Surrogate-model predictions

HfO2 (Pca21), Ca on Hf's site next to W on Hf's site by ML-estimated HSE06 (remark: shallow levels aren't counted) => charge-state transition level (−2/−3) referenced to the VBM 5.13 eV